Surrogate-model predictions

Q: What does ML-HSE06 give for a nearest-neighbor pair of an extra, interstitial Cu atom and an Ag_Hf substitution in monoclinic HfO2 [P21/c]?
A: The binding energy (positive if they attract) (Ag_Hf(-1) + Cu_i(+2) → Ag_Hf–Cu_i(+1)) is 1.29 eV.

Q: What does ML-HSE06 give for a complex of a single In atom replacing Ga and a single Hf atom replacing Ga at nearest-neighbour separation in wurtzite GaN?
A: The defect-pair binding energy for Hf_Ga(+1) + In_Ga(0) → Hf_Ga–In_Ga(+1) is 0.02 eV.

Q: What does surrogate HSE06 give for Mg occupying one Hf site adjacent to Zn occupying one Zr site in Hf0.5Zr0.5O2 in hafnia's polar orthorhombic form, with Hf and Zr in alternate (001) planes?
A: The binding energy of the -2 complex is 0.83 eV.

Q: What does ML-predicted HSE06 give for N substituting for Si with one Ti atom in place of a host Si atom as its nearest neighbour in 4H-SiC [P63mc]?
A: The binding energy (positive if they attract) (between neutral defects) is 0.45 eV.

Task: estimate the ML-HSE06 result for the Ca_In-N_i complex in zinc-blende InP.
Answer: binding energy (positive if they attract) (Fermi level at the conduction band's bottom) -0.05 eV

Task: estimate the ML-predicted HSE06 result for the Lu_Ce-Na_Ce pair in ceria (CeO2) [Fm-3m].
Answer: energy lowering upon pairing, Lu_Ce(-1) + Na_Ce(-3) → Lu_Ce–Na_Ce(-4) -0.13 eV

Q: What does surrogate HSE06 give for La on Si's site next to interstitial H in β-Si3N4 [P63/m]?
A: The pair binding energy at total charge -2 is -0.21 eV.

Q: What does ML-estimated HSE06 give for La substituting for Hf adjacent to Ga on the Si sublattice in hafnon, HfSiO4?
A: The defect-pair binding energy for Ga_Si(0) + La_Hf(0) → Ga_Si–La_Hf(0) is 0.37 eV.

Task: estimate the ML-HSE06 result for a vacancy on the O sublattice adjacent to the Li_i defect in bixbyite In2O3.
Answer: energy gain upon v_O(+1) + Li_i(+1) + e⁻ → v_O–Li_i(+1) -0.02 eV

Q: What does ML-HSE06 give for substitutional C on the Zr site in the first coordination shell of Na on the Zr sublattice in monoclinic ZrO2 [P21/c]?
A: The binding energy (positive if they attract) (C_Zr(0) + Na_Zr(+1) → C_Zr–Na_Zr(+1)) is 1.74 eV.

Task: estimate the ML-HSE06 result for the nearest-neighbour configuration of a vacancy on the In sublattice and substitutional Zn on the In site in crystalline InGaZnO4, with Ga and Zn ordered in rows.
Answer: charge-neutral pair binding energy 0.87 eV

Q: What does ML-predicted HSE06 give for the nearest-neighbour pair of the Ag_La substitutional defect and Ge substituting for La in hexagonal La2O3 [P-3m1]?
A: The charge-neutral pair binding energy is 3.42 eV.

Q: What does surrogate HSE06 give for a Cr interstitial beside a Si vacancy in low quartz (SiO2)?
A: The neutral-state association energy is 7.01 eV.

Q: What does ML-HSE06 give for a complex of substitutional calcium on the gallium sublattice and a V_Ga vacancy in zinc-blende GaAs [F-43m]?
A: The association energy for Ca_Ga(-1) + v_Ga(-2) → Ca_Ga–v_Ga(-3) is -0.09 eV.

Q: What does ML-estimated HSE06 give for Al on In's site next to Mn on In's site in CuAu-I ordered InGaAs2 (an ordered alloy)?
A: The charge-neutral pair binding energy is -0.03 eV.

Task: estimate the surrogate HSE06 result for Mg substituting for Al next to a single Sr atom replacing Al in α-Al2O3.
Answer: binding energy (positive if they attract) (Mg_Al(-1) + Sr_Al(0) → Mg_Al–Sr_Al(-1)) 0.36 eV

Task: estimate the ML-estimated HSE06 result for Y on the Be sublattice directly beside Nb occupying one Be site in wurtzite BeO [P63mc].
Answer: binding energy (positive if they attract) (Nb_Be(-1) + Y_Be(+1) → Nb_Be–Y_Be(0)) 1.59 eV

Q: What does estimated HSE06 give for a Pd_Si substitution next to a Mn atom at an interstitial site in diamond cubic Si?
A: The binding energy of the complex formed via Pd_Si(-1) + Mn_i(+1) → Pd_Si–Mn_i(0) is 1.46 eV.

Q: What does ML-predicted HSE06 give for the H interstitial next to the F_Ge substitutional defect in SiGe, ordered as zinc blende (the real alloy is random)?
A: The fixed-charge binding energy for F_Ge(+1) + H_i(+1) → F_Ge–H_i(+2) is 2 eV.

Task: estimate the ML-estimated HSE06 result for Br on the P sublattice directly beside a vacant Ga site in 3C-GaP.
Answer: energy released by the reaction Br_P(+2) + v_Ga(-2) → Br_P–v_Ga(0) 2.53 eV

Task: estimate the ML-predicted HSE06 result for the Hf_Ga-I_O complex in β-Ga2O3.
Answer: complex binding energy, Hf_Ga(+1) + I_O(+1) → Hf_Ga–I_O(+2) -0.72 eV

Q: What does ML-predicted HSE06 give for one P atom in place of a host O atom in the first coordination shell of a single P atom replacing O in wurtzite ZnO?
A: The complex binding energy, P_O(-1) + P_O(0) → P_O–P_O(-1) is 0.87 eV.

Q: What does ML-predicted HSE06 give for the C_Sb-Cu_i complex in GaSb-I?
A: The Fermi-level-dependent binding energy at the valence band's top is 0.38 eV.

Q: What does estimated HSE06 give for the nearest-neighbour configuration of Cd substituting for Si and the Cd_Si substitutional defect in ZrSiO4 [I41/amd]?
A: The binding energy with pair and constituents neutral is 0.86 eV.

Task: estimate the ML-estimated HSE06 result for the As_N-V_N pair in wurtzite AlN [P63mc].
Answer: binding energy of the +3 complex 0.44 eV

Task: estimate the estimated HSE06 result for the nearest-neighbour pair of a vacant B site and Cu at an interstitial site in zinc-blende BAs.
Answer: binding energy of the neutral pair 2.92 eV

Task: estimate the estimated HSE06 result for an interstitial Mn atom and Be at an interstitial site side by side in diamond.
Answer: binding energy for all-neutral constituents 1.96 eV

Q: What does ML-predicted HSE06 give for interstitial lithium beside a Cu_i interstitial in 2H-MoS2 [P63/mmc]?
A: The binding energy (positive if they attract) (Cu_i(-1) + Li_i(+1) → Cu_i–Li_i(0)) is 0.68 eV.

Q: What does ML-predicted HSE06 give for a Na atom occupying an Al site beside a Ga_La substitution in rhombohedral LaAlO3?
A: The fixed-charge binding energy (q = 0) is 1.19 eV.

Q: What does estimated HSE06 give for a complex of Zr in place of one B atom and a Li_i interstitial in BN [F-43m]?
A: The binding energy of the pair in charge state +1 is 1.03 eV.

Q: What does surrogate HSE06 give for calcium substituting for germanium next to a fluorine atom at an interstitial site in quartz-type GeO2?
A: The binding energy of the complex formed via Ca_Ge(0) + F_i(-1) → Ca_Ge–F_i(-1) is 1.56 eV.

Task: estimate the ML-HSE06 result for a vacancy of Ge next to interstitial Be in germanium.
Answer: binding energy at E_F = mid-gap 2.54 eV